Estimated by a model fitted to DFT

Crystal & Space group & System & Method & Binding energy of the complex for E_F at the VBM (positive = bound) [eV] \\
\hline
zinc-blende GaAs & F-43m & Te on As's site next to Ti on Ga's site & surrogate HSE06 & -0.31 \\